Please note that all values here are machine-learned estimates of the indicated method's results, not actual calculations or measurements. Some random noise has been added.

Estimated interfacial segregation energy (energy at the preferred interface site, taking the semiconductor interior as zero) for an interface between ZrNi3 and Si(001) containing Ge on a host lattice site (remark: an idealized interface) (surrogate r2SCAN): -0.1 eV.
Q: What is the surrogate r2SCAN segregation energy (negative when the best interface site is more stable than a site inside the semiconductor) for interstitial B at the interface of VSi2 on SiGe(001) (remark: an idealized interface)? A: -3.8 eV.
For the dopant segregation energy (best interface site relative to the semiconductor interior, negative if the interface is preferred) for interstitial F at the interface between Mo and Si(110) (remark: an idealized interface), the surrogate r2SCAN value is -1.36 eV.
Surrogate r2SCAN interfacial dopant segregation energy for B on a host lattice site at the junction of Pd2Si and Ge(111) (remark: an idealized interface): 0.1 eV.
Within surrogate r2SCAN, the segregation energy (dopant energy at the best interface site minus that inside the semiconductor) for Be substituting for Ge at the buried interface of V3Ge-covered Ge(110) (remark: an idealized interface) comes to -0.23 eV.
Going by surrogate r2SCAN, the segregation energy per dopant atom for the Au interstitial at the buried interface of Sb-covered Si(110) (remark: an idealized interface) should be -2.41 eV.
Our surrogate r2SCAN estimate of the segregation energy (negative when the best interface site is more stable than a site inside the semiconductor) for the YSi (CrB type)/SiGe(110) interface with a substitutional N atom (remark: an idealized interface) is -2.5 eV.
If you need the segregation energy per atom (most stable interface position minus a position inside the semiconductor) for a substitutional Bi atom where amorphous Ta0.8B0.2O2.3 meets Si3Ge(001) (remark: an idealized interface; a learned potential made the glass), surrogate r2SCAN gives about -0.8 eV.
Here the interfacial dopant segregation energy for Al substituting for Si located at the Si(110)/HfOs (relaxed from COD 1523505) boundary (remark: an idealized interface) is given by surrogate r2SCAN as -1.4 eV.
Evaluating the segregation energy (energy change on moving the dopant from inside the semiconductor to its most stable interface site) for the Zr interstitial at the junction of CuAl2 and Si(001) (remark: an idealized interface) with surrogate r2SCAN gives -2.56 eV.
Surrogate r2SCAN puts the dopant segregation energy (positive if the dopant prefers the semiconductor interior to every interface site) for the Mn_i defect at the interface of Si(110) with an overlayer of Zr5Ge3 (remark: an idealized interface) at about -2.48 eV.
With surrogate r2SCAN, the segregation energy per dopant atom for P at a site normally held by Si at the Si(111) face beneath a layer of Ir (remark: an idealized interface) is about -1.10 eV.
We consider the Hf/Si(001) interface with one Cr atom in an interstitial position (remark: an idealized interface), for which the surrogate r2SCAN segregation energy (energy change on moving the dopant from inside the semiconductor to its most stable interface site) is -2.3 eV.
